Machine-learning estimates, not calculations

- film of tetragonal YPO₄(100) on hexagonal CdS(10-10): surrogate r2SCAN+rVV10 work of separation per unit area 0.5 J/m²
- Fm-3m HfN(100) on P4/mbm Nb3B2(110): surrogate r2SCAN+rVV10 work of separation per unit area 3.5 J/m²
- film of orthorhombic Ni₃B(001) on tetragonal In(110): surrogate r2SCAN+rVV10 work of separation per unit area 2.8 J/m²
- film of orthorhombic CaAg(001) on hexagonal WN(10-10): surrogate r2SCAN+rVV10 work of separation per unit area 1.8 J/m²
- Cmcm InPO4(010) on Pmn21 AgCd2GaS4(110): surrogate r2SCAN+rVV10 work of separation per unit area 0.7 J/m²
- HfO₂(−111) (baddeleyite type)/Be(0001) interface: surrogate r2SCAN+rVV10 (remark: this method failed a lab check: a work of adhesion's change between two substrates) interface separation energy 1.2 J/m²
- film of tetragonal IrO₂(100) on tetragonal TiH₂(112): surrogate r2SCAN+rVV10 work of separation per unit area 4.8 J/m²
- film of orthorhombic RuAl₂(111) on cubic Pr₂O₃(110): surrogate r2SCAN+rVV10 work of separation per unit area 1.7 J/m²
- film of cubic Cu(110) on cubic ScSb(100): surrogate r2SCAN+rVV10 work of separation per unit area 1.8 J/m²
- film of orthorhombic CoB(001) on cubic Ta(100): surrogate r2SCAN+rVV10 work of separation per unit area 4.7 J/m²
- film of trigonal Ta₂C(0001) on tetragonal NbPd₃(112): surrogate r2SCAN+rVV10 work of separation per unit area 4.9 J/m²
- film of cubic NaI(100) on orthorhombic AlGaN₂(010) [wurtzite (10-10)]: surrogate r2SCAN+rVV10 work of separation per unit area 0.4 J/m²
- film of cubic Mo₃Si(110) on orthorhombic Ca₃SiO(001): surrogate r2SCAN+rVV10 (remark: this method failed a lab check: work of separation) work of separation per unit area 2.3 J/m²
- Pnma Ni2Si(100) on Pnnm NiSb2(010): surrogate r2SCAN+rVV10 work of separation per unit area 2.1 J/m²
- P63/mmc Hf2S(0001) on I-42d SiO2(101): surrogate r2SCAN+rVV10 (remark: this method failed a lab check: work of separation) work of separation per unit area 3 J/m²
- film of cubic Mo(110) on cubic ScAs(100): surrogate r2SCAN+rVV10 work of separation per unit area 2.7 J/m²